Estimates from a network trained on simulations for known or invented materials (not simulated directly):

Calculations on monoclinic PuRb2F7 (C2/c, No. 15) with ML-r2SCAN+U yield a me* of 31 mₑ.

Calculations on triclinic Mn2Zn3Po4O16 (P1, No. 1) with ML-r2SCAN+U yield a me* of 2.68 mₑ.

Calculations on orthorhombic MnCdNaO4 (Cmcm, No. 63) with ML-r2SCAN+U yield a me* of 3.2 mₑ.

With ML-r2SCAN+rVV10, we obtain for monoclinic UAc2Sr3As6 (C2/m, No. 12) a me* of 16.3 mₑ.

With ML-r2SCAN+rVV10, we obtain for orthorhombic trichloroethane (C2H3Cl3) (Pnma, No. 62) a me* of 2.12 mₑ.

With ML-r2SCAN+U, we obtain for triclinic CoMnZr4O10 (P1, No. 1) a me* of 14.9 mₑ.

Calculations on N15H13IO4 (P-1) with ML-r2SCAN+rVV10 yield a me* of 11.5 mₑ.

With ML-r²SCAN, we obtain for orthorhombic Zn3Mg2SeS4 (Imm2, No. 44) a me* of 0.228 mₑ.